Machine-learning estimates, not calculations

crystal & symmetry & case & theory & remark & result \\
\hline
beta-N4Si3 & - & interstitial Na atom neighboring Hf on the Si site & surrogate HSE06 hybrid DFT & shallow levels aren't counted & (+/0) CTL above the VBM 3.96 eV \\
HfZrO4 & Pc & Fe on Hf's site next to Zn on Zr's site, an ordered alloy & ML-estimated HSE06 hybrid DFT & shallow levels aren't counted & (-/2-) CTL above the VBM 1.29 eV \\
cubic CaF2 & - & Zn on the Ca site neighboring Sr on the Ca site & ML-estimated HSE06 hybrid DFT & shallow levels aren't counted & (+/0) CTL above the VBM 1.22 eV \\
2H-MoS2 & P63/mmc & Li on Mo's site next to Sn on Mo's site & ML-predicted HSE06 hybrid DFT & shallow levels aren't counted & (0/-) CTL above the VBM 0.17 eV \\
C-type O3Y2 & - & interstitial K atom neighboring a vacant O site & surrogate HSE06 hybrid DFT & shallow levels aren't counted & (0/-) CTL above the VBM 5.54 eV \\
diamond cubic Si & - & interstitial Ni atom neighboring an interstitial C atom & ML-HSE06 hybrid DFT & shallow levels aren't counted & (+/0) CTL above the VBM 0.18 eV \\
α-GaN & - & Te on the N site neighboring P on the Ga site & ML-predicted HSE06 hybrid DFT & shallow levels aren't counted & (3+/+) CTL above the VBM 1.99 eV \\
zincblende GaP & F-43m & vacant P site neighboring Zr on the Ga site & ML-predicted HSE06 hybrid DFT & shallow levels aren't counted & (0/-) CTL above the VBM 1.47 eV \\
quartz (O2Si) & P3_221 & Na on the Si site neighboring Ge on the Si site & ML-estimated HSE06 hybrid DFT & shallow levels aren't counted & (-/2-) CTL above the VBM 3.43 eV \\
wurtzite ZnO & P63mc & Na on Zn's site next to Na on Zn's site & surrogate HSE06 hybrid DFT & shallow levels aren't counted & (-/2-) CTL above the VBM 0.49 eV \\
corundum (Al2O3) & - & Ge on the Al site neighboring B on the Al site & ML-predicted HSE06 hybrid DFT & shallow levels aren't counted & (-/3-) CTL above the VBM 7.4 eV \\
4H-SiC & P63mc & Br on C's site next to a vacancy of C & ML-estimated HSE06 hybrid DFT & shallow levels aren't counted & (+/0) CTL above the VBM 2.51 eV \\
hexagonal La2O3 & P-3m1 & Fe on La's site next to interstitial O & ML-predicted HSE06 hybrid DFT & shallow levels aren't counted & (3-/5-) CTL above the VBM 5.04 eV \\
monoclinic HfO2 & P21/c & Na on Hf's site next to interstitial Cr & surrogate HSE06 hybrid DFT & shallow levels aren't counted & (3+/+) CTL above the VBM 0.79 eV \\
diamond-cubic Ge & Fd-3m & interstitial Li atom neighboring an interstitial Li atom & surrogate HSE06 hybrid DFT & shallow levels aren't counted & (2+/0) CTL above the VBM 0.63 eV \\
monoclinic O2Zr & P2_1/c & Mn on the Zr site neighboring Cl on the O site & surrogate HSE06 hybrid DFT & shallow levels aren't counted & (4+/2+) CTL above the VBM 0.38 eV \\